These calculated values have been blurred a little, so none is exact

{"compound": "α-SnO", "space_group": "P4/nmm", "system": "Sn-site Na neighboring Sn-site K", "method": "approximate hybrid DFT (HSE06)", "binding energy Eb (> 0 is attractive) for Fermi energy at the valence band edge [eV]": -0.22}
{"compound": "rutile GeO₂", "space_group": "P4₂/mnm", "system": "Ge-site Ga neighboring O-site F", "method": "approximate hybrid DFT (HSE06)", "binding energy Eb (> 0 is attractive) for Fermi energy at the valence band edge [eV]": 0.27}
{"compound": "zinc-blende ZnS", "space_group": "F-43m", "system": "Al on Zn's site next to interstitial H", "method": "approximate hybrid DFT (HSE06)", "binding energy Eb (> 0 is attractive) for Fermi energy at the conduction band edge [eV]": 1.13}
{"compound": "ordered zinc-blende Si₀.₅Ge₀.₅", "system": "Fe hopping between interstitial positions, charge state 0, unpaired electrons: 2", "method": "approximate DFT (r2SCAN)", "remark": "The search reached its limit of time before it had tried every likely hop, so a lower path is likelier than usual", "3D migration barrier [eV]": 1.15}
{"compound": "zinc-blende InP", "system": "In-site Si neighboring antisite P on the In sublattice", "method": "approximate hybrid DFT (HSE06)", "binding energy Eb (> 0 is attractive) for (P_In-Si_In)⁺³ from P_In⁺² + Si_In⁺¹ [eV]": -0.6}
{"compound": "2H-MoS₂", "space_group": "P6₃/mmc", "system": "S-site vacancy neighboring a Mo-site vacancy", "method": "approximate hybrid DFT (HSE06)", "remark": "v_Mo–v_S(-3) may not be converged", "E(-2/-3) - E_VBM [eV]": 1.39}
{"compound": "zinc-blende BN", "system": "diffusion of the Be_B-V_B complex, charge state -4", "method": "approximate hybrid DFT (HSE06)", "remark": "The guest and the vacancy have formal charges of one sign, so they may repel, and be kept together only by the definition", "3D migration barrier [eV]": 4}
{"compound": "β-Ga2O3", "space_group": "C2/m", "system": "Ge on Ga's site next to Ge on Ga's site", "method": "approximate hybrid DFT (HSE06)", "binding energy Eb (> 0 is attractive) for (Ge_Ga-Ge_Ga)⁺² from Ge_Ga⁺¹ + Ge_Ga⁺¹ [eV]": -0.7}
{"compound": "Si-I", "system": "O interstitial neighboring a Sn substitutional", "method": "approximate hybrid DFT (HSE06)", "binding energy Eb (> 0 is attractive) for (Sn_Si-Oᵢ)⁰ from Sn_Si⁰ + Oᵢ⁰ [eV]": -0.4}
{"compound": "wurtzite AlN", "space_group": "P63mc", "system": "B on Al's site next to O on N's site", "method": "approximate hybrid DFT (HSE06)", "binding energy Eb (> 0 is attractive) for (B_Al-O_N)⁺¹ from B_Al⁰ + O_N⁺¹ [eV]": 1.11}
{"compound": "HfO2", "space_group": "Pca21", "system": "Sc on Hf's site next to Sr on Hf's site", "method": "approximate hybrid DFT (HSE06)", "remark": "the host may rearrange around Sc_Hf–Sr_Hf(+2); the host may rearrange around Sc_Hf–Sr_Hf(+1)", "E(+2/+1) - E_VBM [eV]": 0.21}
{"compound": "cubic Sc₂O₃", "system": "H interstitial neighboring an O-site vacancy", "method": "approximate hybrid DFT (HSE06)", "remark": "the atom fills the vacancy", "binding energy Eb (> 0 is attractive) for (V_O-Hᵢ)⁰ from V_O⁺¹ + Hᵢ⁻¹ [eV]": 1.18}
{"compound": "hexagonal GaN", "system": "Ga-site Ca neighboring Ga-site Be", "method": "approximate hybrid DFT (HSE06)", "binding energy Eb (> 0 is attractive) for (Be_Ga-Ca_Ga)⁻² from Be_Ga⁻¹ + Ca_Ga⁻¹ [eV]": -0.74}
{"compound": "HfZrO4", "space_group": "Pc", "system": "Ta on Hf's site next to interstitial O, an ordered alloy", "method": "approximate hybrid DFT (HSE06)", "remark": "the host may rearrange around Ta_Hf–O_i(-3); the host may rearrange around Ta_Hf–O_i(-4); some electrons of Ta_Hf–O_i(-4) may be the host's own", "E_CBM - E(-3/-4) [eV]": 0.35}
{"compound": "α-quartz SiO₂", "space_group": "P3₂21", "system": "Si-site vacancy neighboring Si-site Sn", "method": "approximate hybrid DFT (HSE06)", "remark": "Sn_Si–v_Si(-2) can rearrange into a lower defect; Sn_Si–v_Si(-2) may not be converged; Sn_Si–v_Si(-4) may not be converged; Sn_Si–v_Si can rearrange into a lower defect", "E(-2/-4) - E_VBM [eV]": 5.33}
{"compound": "hafnon (HfSiO₄)", "system": "Hf-site vacancy neighboring antisite Si on the Hf sublattice", "method": "approximate hybrid DFT (HSE06)", "E(0/-1) - E_VBM [eV]": 1.05}